Learned estimates of DFT results for real and hypothetical materials (not calculations)

[ML-r2SCAN+U] NiYO2 [C2/m, no. 12]: elastic constant (C11) = 161 GPa
[ML-r2SCAN+rVV10] Al2PoS6 [P-1, no. 2]: elastic constant (C11) = 44 GPa
[ML-r2SCAN] Pd3Cu5 [Cmmm]: elastic constant (C11) = 211 GPa
[ML-r2SCAN] K2SiO3 [Cmc21]: elastic constant (C11) = 88 GPa